Within ML-r²SCAN, Ca3Zr6Sc10Ir3Au2 [I4mm] is found to have an imaginary part of the dielectric constant due to interband transitions at 1.25 eV of 29.1. Within ML-r²SCAN, LaTiIr [P4/nmm, #129] is found to have an imaginary part of the dielectric constant due to interband transitions at 1.25 eV of 19.0. YScPt2As2 [P-3m1, #164] was studied in ML-r²SCAN, where its imaginary part of the dielectric constant due to interband transitions at 1.25 eV equals 18.5. InIr5 [Cmmm, #65] was studied in ML-r²SCAN, where its imaginary part of the dielectric constant due to interband transitions at 1.25 eV equals 57.9. Within ML-r²SCAN, MgIn6Ga8 [Aem2, #39] is found to have an imaginary part of the dielectric constant due to interband transitions at 1.25 eV of 65. Within ML-r²SCAN, Sc2BiPt2Zn [Ibam, #72] is found to have an imaginary part of the dielectric constant due to interband transitions at 1.25 eV of 23.1. Within ML-r²SCAN, ScPt6Sb [P4/mmm, #123] is found to have an imaginary part of the dielectric constant due to interband transitions at 1.25 eV of 30.2. Pd6CuCa5 [Immm, #71] was studied in ML-r²SCAN, where its imaginary part of the dielectric constant due to interband transitions at 1.25 eV equals 21.3.